an ML model of a dielectric-dependent hybrid + SOC gives PbSnO3/SrTiO3 on PbSnO3(001) (remark: this method failed a lab check) a barrier height for holes going from the first layer to the second layer of 0.23 eV.
an ML model of a dielectric-dependent hybrid + SOC gives LaScO3/PbZrO3 on AgNb0.75Sb0.25O3(001) (remark: this method failed a lab check) a barrier height for electrons going from the first layer to the second layer of -2.10 eV.